MgPd$_{9}$In$_{2}$ in P4/mmm, No. 123 by ML-r2SCAN meta-GGA -> T$_{D}$ 252 K
Hf$_{2}$BN in Cmcm, No. 63 by ML-r2SCAN meta-GGA -> T$_{D}$ 490 K